Estimates, from a fitted model

Columns: ML-estimated band gap [electronvolts]; ML-estimated static dielectric constant; ML-estimated formation energy [eV/atom]; ML-estimated hardness [GPa]
CsAg5S3: 1.3 14 -0.39 0.61
Rb9Se3N: 1.5 8 -0.9 0.64
Pr0.9Eu0.1CrO3: 2.9 22 -3.2 13